{"formula": "PtTiO4", "sg": "Cmmm", "xc": "ML-PBEsol+U, on the structure from r²SCAN+U", "electronic contribution to the dielectric constant": 10.1}
{"formula": "Ba3Hf2S7", "sg": "Pmn21", "xc": "ML-r²SCAN and r²SCAN+rVV10", "electronic contribution to the dielectric constant": 6.56}
{"formula": "AgSc(SiO3)2", "sg": "C2/c", "xc": "ML-HSE06", "electronic contribution to the dielectric constant": 3.20}
{"formula": "KCd(BH4)3", "sg": "R3", "xc": "ML-HSE06", "electronic contribution to the dielectric constant": 2.32}
{"formula": "Ga3BiPO9", "sg": "P1", "xc": "ML-r2SCAN", "electronic dielectric permittivity εel (r2SCAN meta-GGA)": 4.47}
{"formula": "TaVO5", "sg": "Pnma", "xc": "ML-HSE06", "electronic contribution to the dielectric constant": 4.02}
{"formula": "RaMn2O(PO4)2", "sg": "C2", "xc": "ML-HSE06", "electronic contribution to the dielectric constant": 3.14}
{"formula": "BiCuPtSe3", "sg": "P212121", "xc": "ML-r2SCAN", "electronic contribution to the dielectric constant": 21.2}
{"formula": "Zn2Ge7O16", "sg": "P-4b2", "xc": "ML-HSE06", "electronic contribution to the dielectric constant": 3.36}
{"formula": "ordered Hg0.5Zn0.5S", "sg": "P-4m2", "xc": "ML-HSE06", "electronic contribution to the dielectric constant": 6.34}
{"formula": "HfSc2Zn4CdO10", "sg": "R-3m", "xc": "ML-HSE06", "electronic contribution to the dielectric constant": 3.85}
{"formula": "Ba4TeSeO2", "sg": "P-1", "xc": "ML-r²SCAN and r²SCAN+rVV10", "electronic contribution to the dielectric constant": 4.68}
{"formula": "ZnGaSbTe", "sg": "R3m", "xc": "ML-HSE06", "electronic contribution to the dielectric constant": 10.2}
{"formula": "Ba2PrWO6", "sg": "Cmm2", "xc": "ML-r²SCAN and HSE06", "electronic contribution to the dielectric constant": 4.49}
{"formula": "Na2SnOTe2", "sg": "P21/c", "xc": "ML-r2SCAN", "electronic contribution to the dielectric constant": 5.52}
{"formula": "K3PaSe4", "sg": "Cmmm", "xc": "ML-r²SCAN and r²SCAN+rVV10", "electronic contribution to the dielectric constant": 4.75}
{"formula": "BaPdO3", "sg": "P63mc", "xc": "ML-r2SCAN", "electronic contribution to the dielectric constant": 5.46}
{"formula": "Mg4InCN5", "sg": "P-6", "xc": "ML-HSE06", "electronic contribution to the dielectric constant": 4.44}
{"formula": "Ag2CS3", "sg": "P21/m", "xc": "ML-HSE06", "electronic contribution to the dielectric constant": 5.75}
{"formula": "ordered MgGeAs0.5P1.5", "sg": "C2", "xc": "ML-HSE06", "electronic contribution to the dielectric constant": 8.4}
{"formula": "zirconium nickel stannide", "sg": "F-43m", "xc": "ML-r2SCAN", "electronic contribution to the dielectric constant": 19.6}
{"formula": "GdTeSbO6", "sg": "P312", "xc": "ML-r2SCAN", "electronic dielectric permittivity εel (r2SCAN meta-GGA)": 4.41}
{"formula": "Zr(HPO4)F2", "sg": "P2", "xc": "ML-r2SCAN", "electronic dielectric permittivity εel (r2SCAN meta-GGA)": 2.59}
{"formula": "CrTiVSe4", "sg": "Cm", "xc": "ML-HSE06", "electronic contribution to the dielectric constant": 11.0}